These calculated values have been blurred a little, so none is exact

HfO2 (Pca21), B migration by the interstitial mechanism, polar orthorhombic, charge +3 / approximate r2SCAN meta-GGA / migration barrier (along [0 0 1]) 0.64 eV